{"compound": "cubic LiTl(110) on rhombohedral GeSe(112̄0)", "method": "ML-r²SCAN+rVV10 with HSE06 band edges", "remark": "this method failed a lab check", "hole barrier [eV]": 0.38}